Machine-learning estimates, not calculations

{"compound": "cubic LaRh2(100)/cubic ScS(100) junction", "method": "ML-estimated r²SCAN+rVV10", "interface separation energy [J m-2]": 1.95}
{"compound": "Im-3m Mo(100) on P6/mmm ScB2(0001)", "method": "ML-estimated r²SCAN+rVV10", "interface separation energy [J m-2]": 5.95}
{"compound": "tetragonal V3B2(201)/cubic AgBr(100) junction", "method": "ML-estimated r²SCAN+rVV10", "remark": "this method failed a lab check: work of separation", "interface separation energy [J m-2]": 1.75}
{"compound": "cubic BaSnO3(100)/tetragonal PrOI(001) junction", "method": "ML-estimated r²SCAN+rVV10", "interface separation energy [J m-2]": 0.38}
{"compound": "P6/mmm HfB2(11-20) on Fd-3m LaNi2(100)", "method": "ML-estimated r²SCAN+rVV10", "interface separation energy [J m-2]": 4.05}
{"compound": "hexagonal WC(10-10)/hexagonal LaGa2(0001) junction", "method": "ML-estimated r²SCAN+rVV10", "interface separation energy [J m-2]": 3.54}
{"compound": "hexagonal LaCu2(10-11)/AuCu3-type TmIn3(111) junction", "method": "ML-estimated r²SCAN+rVV10", "interface separation energy [J m-2]": 2.01}
{"compound": "chalcopyrite MgGeP2(100)/orthorhombic CaNb2O4(010) junction", "method": "ML-estimated r²SCAN+rVV10", "interface separation energy [J m-2]": 1.16}
{"compound": "tetragonal CoPt(101)/orthorhombic PdGe(101) junction", "method": "ML-estimated r²SCAN+rVV10", "interface separation energy [J m-2]": 3.31}
{"compound": "δ-NbN(100)/tetragonal CdGeAs2(101) junction", "method": "ML-estimated r²SCAN+rVV10", "remark": "this method failed a lab check: work of separation", "interface separation energy [J m-2]": 0.66}
{"compound": "Im-3m Mo(100) on Imm2 Cu2SnTe3(010)", "method": "ML-estimated r²SCAN+rVV10", "interface separation energy [J m-2]": 2.74}
{"compound": "cubic ZrB12(100)/spinel MgSc2S4(100) junction", "method": "ML-estimated r²SCAN+rVV10", "remark": "this method failed a lab check: work of separation", "interface separation energy [J m-2]": 1.07}